However they are worded, all statements below give machine-learned estimates of the named method's results, not calculations or measurements. Some random noise has been added.

For the B-on-W substitution directly beside substitutional Y on the W site in single-layer WS2, the surrogate HSE06 binding energy (drop in energy from two distant neutral defects to one neutral pair) is 1.2 eV.
Surrogate r2SCAN | Hf(0001) in contact with rock salt-type LiCl(001) across an interface containing 14.0 atoms/nm² of N (remark: not checked against measurements) | impurity-modified work of separation | 0.3 J/m2
With the surrogate r2SCAN functional, the work of separation after relaxation for Ir(111) bonded to B-type pentoxide-type Ta2O5(111) with F impurities at 6.0e14 cm⁻² in between (remark: not checked against measurements) works out to about 1.1 J/m2.
For Mo(110) in contact with Co2Si-type Ni2Si(100) across an interface containing an amount of Cl equivalent to 2/3 ML (remark: this method has passed no lab check, and failed one on pairs that react), we find the surrogate r²SCAN+rVV10 relaxed separation energy per unit area to be 0.52 J/m2.
Question: For the interface between Sb(0001) and ζ-Fe2N-type W2C(111) containing B at 11.5 atoms per nm² (remark: not checked against measurements), what is the work of separation (relaxed, with the impurity staying on whichever surface gives the lower energy) in surrogate r2SCAN? Answer: 0.2 J/m2.
For rock salt-type TiN(110) coated with Ir(111), with 0.40 ML of F at the boundary (remark: this method has passed no lab check, and failed one on pairs that react), the relaxed work of separation (cost per unit area of detaching the film, with the impurity on the more favourable face) expected from surrogate r²SCAN+rVV10 is 0.4 J/m2.
According to surrogate HSE06, the neutral-interstitial binding energy for the complex formed when a single W interstitial joins a dopant-vacancy complex of composition Ga2V in diamond cubic Si (Fd-3m) equals about 2.9 eV.
The surrogate HSE06 functional places the defect binding energy (pair and separate parts all uncharged, positive means bound) for Al on the Mo sublattice directly beside one Mo atom adsorbed on the sheet in single-layer MoSe2 at 2.7 eV.
This section concerns Cr on Ge's site next to Si on Ge's site in diamond-cubic Ge (Fd-3m), whose binding energy Eb for neutral defects (positive if bound) in surrogate HSE06 is about -0.14 eV.
Applied to a film of Tl(0001) on CrB-type NbB(111) with N at 3.6 atoms per nm² at the interface (remark: this method has passed no lab check, and failed one on pairs that react), surrogate r²SCAN+rVV10 gives the interfacial work of separation as 1.1 J/m2.
Within surrogate HSE06, the binding energy (neutral defects, energy cost of separating the pair) for a vacancy of Te next to interstitial Fe in zinc-blende CdTe (F-43m) comes to 1.4 eV.
As for the Re_Zn–Ptᵢ pair in ZnO, the Eb (neutral pair from neutral constituents, energy released on pairing) with surrogate HSE06 comes out at 1.87 eV.
With exchange and correlation described by surrogate HSE06, the incremental interstitial binding energy for the Ni_i defect attached to the vacancy-dopant cluster GeV in Si-I (remark: all defects neutral) is about 3.92 eV.
With surrogate r2SCAN, the relaxed separation work (lower of the values for leaving the impurity on the film or on the substrate) for a film of Bi(0001) on V-terminated 211 MAX-type V2AlC(0001) with B impurities at 9.6e14 cm⁻² at the interface (remark: not checked against measurements) is 1.2 J/m2.
In this work, the relaxed film-substrate work of separation for Ru(0001) on fluorite-type SrF2(111) with Ti impurities at 7.0e14 cm⁻² where the two meet (remark: this method failed a lab check: a work of adhesion's change between two substrates) at the surrogate r²SCAN+rVV10 level is 1.2 J/m2.
